ML estimates for known or invented materials (not simulated directly):

amorphous S96Sc4 oxide / ML-r2SCAN+rVV10 (remark: a learned potential made the glass) / E-modulus: 41.8 GPa
Hg2GeO4 (Fddd), C on O's site / ML-HSE06 hybrid DFT (remark: further charges may be stable) / trap level E_t − E_v (+/0): 1.80 eV
NaCuPO4 (P21/c) / ML-HSE06 hybrid DFT / high-frequency dielectric constant: 2.77
Mo3S4 on Ge(111) / ML-r2SCAN meta-GGA / interface energy per unit area: 0.58 J m⁻²